Estimated by a model fitted to DFT

Compound; Functional; Work of separation [J/m²]
half-Heusler LiZnN(110) on cubic SiC₂N₄(100); ML-estimated r2SCAN+rVV10; 1.3
tetragonal SnO₂(100) on orthorhombic SrHfO₃(001); ML-estimated r2SCAN+rVV10; 2.7